Neural-network predictions for possibly hypothetical materials:

compound  symmetry  system  method  remark  result
Hf2Al2CrCuNi10  P4/mmm  -  ML-DFT-r2SCAN  -  ωp 2.39 eV
Hf2ZrS6  C2/m  -  ML-r2SCAN+rVV10  -  hole effective mass mp* 0.74 m_0
C22H36N4O8  P-1  -  ML-r2SCAN+rVV10  -  electron band mass 8.5 m_0
K2Zr6O13  C2/m  -  ML-DFT-r2SCAN  -  hole effective mass mp* 8.7 m_0
TlAsS2(001)/ZnAl2S4(110)  -  -  ML-r2SCAN+rVV10 with HSE06 band edges  -  ΔEv (TlAsS2 relative to ZnAl2S4) 1.14 eV
Pa-3 RuTe2(100) on R-3m LiCoO2(0001)  -  -  ML-r2SCAN+rVV10  this method failed a lab check  W_sep 0.61 J/m^2
In2Au15Cu2Pd  Pm  (100) surface plane  ML-RPBE  -  RPBE adsorption energy of H 0.19 eV
ordered Cs0.125Rb0.875Au  Pa-3  (210) surface plane  ML-DFT-r2SCAN  -  VBM depth below vacuum 3.07 eV
In0.125Ga0.875As/ZnSe on a (001) GaAs substrate  -  -  ML-HSE06 + spin-orbit coupling  this method failed a lab check  ΔEc (ZnSe relative to In0.125Ga0.875As) 0.26 eV
Sc5Si3(0001)/CaZn2P2(0001)  -  -  ML-r2SCAN+rVV10  this method failed a lab check  W_sep 2.00 J/m^2
Ni2Mn2O7  C2/m  -  ML-r2SCAN+U  -  hole effective mass mp* 2.96 m_0
Au2CSe  P1  carbon diffusion via vacancies, path: the easiest  ML-r2SCAN on a learned potential's paths  -  diffusion energy barrier 2.11 eV
PdGa2Zn3ScHf3  P-1  -  ML-DFT-r2SCAN  -  ωp 2.92 eV
Ru3In15Th2Yb3  I41/acd  -  ML-PBEsol + spin-orbit coupling  -  ρ(300 K) 74 micro-ohm cm
Ir  P63/mmc  dilute Ge solute  ML-DFT-r2SCAN  -  solution enthalpy referenced to the pure solute element 0.40 eV
Nb4AlTe8  R3m  -  ML-r2SCAN+rVV10  -  hole effective mass mp* 4.0 m_0
Ag10Ge3S11  P-1  -  ML-DFT-r2SCAN  -  hole effective mass mp* 2.35 m_0
ZrEu3Rb12I18F3  P21  (102) surface plane  ML-DFT-r2SCAN  -  ΔE_ads(CH3) at the r²SCAN level 0.60 eV
amorphous Si32Ge17Te51  -  -  ML-r2SCAN+D3  a learned potential made the glass  E_form 0.05 eV atom⁻¹
film of NiSb(0001) on RuAl2(111)  -  -  ML-r2SCAN+rVV10 with HSE06 band edges  this method failed a lab check  Schottky barrier Φn 0.89 eV
Ni18Co40Mn3Ti6B12  Pmm2  -  ML-DFT-r2SCAN  -  ωp 2.11 eV
LuB2 on ZnS(001)  -  -  ML-DFT-r2SCAN  -  interfacial energy 0.00 J/m^2
Ga3AlP4  I-42m  Co on Al's site  an ML model of the study of a defect (r2SCAN, against HSE06's band edges, with one trapped carrier's self-interaction removed)  further charges may be stable  energy of formation of the defect with the Fermi energy at the gap centre, in the growth limit that favours it 1.21 eV
InP/Zn0.3125Mg0.6875S0.25Se0.75 on a (001) AlP0.875Sb0.125 substrate  -  -  ML-HSE06 + spin-orbit coupling  this method failed a lab check  ΔEv (InP relative to Zn0.3125Mg0.6875S0.25Se0.75) 1.25 eV